Estimates for ideal, clean interfaces

| compound | functional | W_sep [J/m^2] |
|---|---|---|
| NaTl-type LiGa(110) on MAX-phase Ti2AlN(10-10) | ML-estimated r²SCAN+rVV10 | 1.44 |
| P63/mmc Ti(10-10) on Fm-3m Al(111) | ML-estimated r²SCAN+rVV10 | 3.58 |
| cubic ZrN(100) on tetragonal TiGa3(112) | ML-estimated r²SCAN+rVV10 | 1.83 |
| hexagonal ScB2(10-11) on cubic NiAl(110) | ML-estimated r²SCAN+rVV10 | 3.23 |
| tetragonal Ta2B(211) on fcc Al(110) | ML-estimated r²SCAN+rVV10 | 3.49 |
| tetragonal NbTe4(100) on rock-salt LaBi(100) | ML-estimated r²SCAN+rVV10 | 0.72 |
| fcc Ag(111) on hexagonal Cd(0001) | ML-estimated r²SCAN+rVV10 | 1.83 |
| P63/mmc Ti2AlC(0001) on Fd-3m ScNi2(111) | ML-estimated r²SCAN+rVV10 | 4.61 |